Machine-learning estimates, not calculations

| compound | symmetry | system | method | remark | result |
|---|---|---|---|---|---|
| fluorite CaF2 | - | Hf_Ca-N_F pair | estimated HSE06 | - | charge-conserving binding energy for Hf_Ca(+2) + N_F(-2) → Hf_Ca–N_F(0) 3.49 eV |
| AlN | - | substitutional Li on the Al sublattice diffusing with a Al vacancy [-5], wurtzite | estimated HSE06 | - | migration energy 2.07 eV |
| monoclinic HfO2 | - | O at an interstitial site in the first coordination shell of a single Li atom replacing Hf | ML-estimated HSE06 | - | fixed-charge binding energy (q = 0) 1.75 eV |
| hexagonal GaN | - | Li_Ga substitution next to a Ta_Ga substitution | ML-estimated HSE06 | - | neutral binding energy 5.93 eV |
| zircon-type HfSiO4 | - | S-on-O substitution paired with Be on the Si sublattice at nearest-neighbour distance | ML-HSE06 | - | binding energy (positive if they attract) (Be_Si(0) + S_O(+4) → Be_Si–S_O(+4)) 5.62 eV |
| h-BN | P63/mmc | 1NN complex of one Zn atom in place of a host B atom with substitutional Cl on the N site | ML-HSE06 | shallow levels aren't counted | CBM-referenced depth of ε(+1/0) 0.85 eV |
| β-Ga2O3 | C2/m | complex of an Ag atom occupying a Ga site and a Li atom at an interstitial site | ML-estimated HSE06 | - | binding energy (positive if they attract) (Ag_Ga(-2) + Li_i(+1) → Ag_Ga–Li_i(-1)) 1.34 eV |
| rutile SnO2 | - | substitutional La on the Sn site adjacent to the O interstitial | ML-predicted HSE06 | - | pair binding energy at total charge +2 1.23 eV |